- Sr2BeSi2O7 (space group P-421m), at 300 K: ML-r2SCAN meta-GGA lattice thermal conductivity without isotope scattering 4.9 W m⁻¹ K⁻¹
- Al2CS (space group P-4m2), at 300 K: ML-r2SCAN meta-GGA lattice thermal conductivity without isotope scattering 89 W m⁻¹ K⁻¹
- tetragonal CrO6SbSc (space group P4_2nm), at 300 K: ML-r2SCAN+U lattice thermal conductivity without isotope scattering 12.7 W m⁻¹ K⁻¹
- W18Se35S (space group P3m1): ML-r2SCAN meta-GGA κ_L (avg., isotopically pure, 300 K, r2SCAN-BTE) 29.5 W m⁻¹ K⁻¹
- La5Sb5Os2Se3O30 (space group P31c), at 300 K: ML-r2SCAN meta-GGA lattice thermal conductivity without isotope scattering 1.92 W m⁻¹ K⁻¹
- monoclinic sodium silver gold arsenide (Na4AgAuAs2) (space group C2/m), temperature: 300: ML-r2SCAN meta-GGA κ_L (avg., isotopically pure, 300 K, r2SCAN-BTE) 1.26 W m⁻¹ K⁻¹
- BaAgF5 (space group P-1), at 300 K: ML-r2SCAN+rVV10 lattice thermal conductivity without isotope scattering 1.19 W m⁻¹ K⁻¹
- monoclinic LuP7S8 (space group P2_1/c), at 300 K: ML-r2SCAN+rVV10 lattice thermal conductivity without isotope scattering 1.26 W m⁻¹ K⁻¹